None of the values below was calculated or measured; each is a machine-learned estimate of what the named method would yield. Some random noise has been added.

At the ML-predicted r2SCAN+rVV10 level, the relaxed separation work (lower of the values for leaving the impurity on the film or on the substrate) for the Ag(111)/Si-ended A15-structured V₃Si(111) interface with 11.5 atoms of carbon per square nanometre (remark: this method has passed no lab check, and failed one on pairs that react) is 1.5 J/m2.
For Bi(0001) on HfO₂(110) (polar orthorhombic hafnia type) with 4.8 atoms of carbon per square nanometre between them (remark: not checked against measurements), the relaxed work of separation (impurity left on the energetically preferred surface) expected from ML-predicted DFT-r2SCAN is 0.0 J/m2.
For Ir(111) on wurtzite-structured GaN(101̄0) with 1.2e15 chlorine atoms per square centimetre where the two meet (remark: not checked against measurements), ML-predicted DFT-r2SCAN gives the work of separation after relaxation as 0.8 J/m2.
Note on rock salt-structured VN(001) covered first with 5.3 boron atoms per square nanometre and then with Al(001) (remark: not checked against measurements): impurity-modified work of separation with ML-predicted DFT-r2SCAN is 0.8 J/m2.
Method: ML-predicted DFT-r2SCAN; property: relaxed separation work; structure: Cr(110) bonded to N-ended antiperovskite-structured Ti₃AlN(001) with boron at a coverage of 2/3 ML in between (remark: not checked against measurements); value: about 4.9 J/m2.
Method: ML-predicted r2SCAN+rVV10; property: relaxed work of adhesion; structure: TiSi₂(111) (C49 type) coated with Cu₃Au(111), with 11.7 atoms of nitrogen per square nanometre at the boundary (remark: this method has passed no lab check, and failed one on pairs that react); value: 1.3 J/m2.
The entry for Cu(001) on wurtzite-structured ZnO(101̄0) with chlorine at 0.44 monolayer coverage between them (remark: this method failed a lab check: a work of adhesion's change between two substrates) records the ML-predicted r2SCAN+rVV10 relaxed work of separation as 0.4 J/m2.
Method: ML-predicted DFT-r2SCAN; property: separation energy per unit area (after relaxation, impurity kept on the side that minimizes the energy); structure: Fe2P-structured Pd₂Si(101̄1) coated with Pb(001), with oxygen at an areal density of 11.7 nm^-2 at the boundary (remark: not checked against measurements); value: 1.8 J/m2.
Estimated relaxed film-substrate work of separation for N-ended ε-Fe2N-structured Ta₂N(112̄1) coated with Ag(111), with phosphorus at a dose of 8.8e14 cm^-2 at the boundary (remark: this method has passed no lab check, and failed one on pairs that react) (ML-predicted r2SCAN+rVV10): 1.1 J/m2.
